Surrogate-model predictions for real and hypothetical materials

## 1L GaTe/VS2 interface
ML-r²SCAN+rVV10 results
unrelaxed work of separation W_sep: 0.3 J m⁻²